Predictions of a model fitted to DFT (not simulated directly).

With ML-hybrid DFT (HSE06), we obtain for cesium hexabromozirconate (space group No. 225) a refr. index of 1.8.
With ML-hybrid DFT (HSE06), we obtain for YBi2LuO6 (space group C2/c) a refr. index of 2.1.
With ML-r²SCAN and HSE06, we obtain for Cu7Tl2Cs8O10 (space group No. 146) a refr. index of 1.9.
With ML-hybrid DFT (HSE06), we obtain for Na2Al2Se3S (space group C2) a refr. index of 2.0.
Calculations on LaBi2O4Br (space group P4/mmm) with ML-hybrid DFT (HSE06) yield a refr. index of 2.3.
Calculations on ZnAg2GeSe2S2 (space group No. 42) with ML-DFT (r2SCAN) yield a refr. index of 2.8.
Calculations on Ge2PO4Cl (space group No. 40) with ML-DFT (r2SCAN) yield a refr. index of 1.9.
With ML-hybrid DFT (HSE06), we obtain for Bi24Y7LaO48 (space group No. 206) a refr. index of 2.2.
With ML-hybrid DFT (HSE06), we obtain for Ba6SeTe5 (space group No. 12) a refr. index of 2.3.
Calculations on CaBaTeSe (space group No. 160) with ML-r²SCAN and r²SCAN+rVV10 yield a refr. index of 2.3.
Calculations on CuZn2Be2Na2O6 (space group No. 1) with ML-r²SCAN and HSE06 yield a refr. index of 1.8.
Calculations on MnCs2Te2 (space group No. 72) with ML-DFT (r2SCAN) yield a refr. index of 2.1.